Estimates, from a fitted model

# ML-estimated bandgap [eV]; ML-estimated static permittivity; ML-estimated melting point [K]; ML-estimated Debye temperature Θ_D [kelvins]
Zn4HgS5: 2.5 9.8 1555 281
Tb3O11Bi4: 2.8 27.8 1630 285
Na3Ta3(BO6)2 (P-62m, No. 189): 4.3 40.5 1675 456
Cs2Na6Ho2S2O13: 5.2 9.3 1317 343
In2Se2.8Te0.2: 1.6 13.2 1113 176
MgSb2Te4: 0.51 105 895 184
Cu2.07Zn1.06Al0.258Ga0.602Si0.1Se4: 1.7 10.1 1300 263
antimony(V) bromide: 2.2 6.0 317 107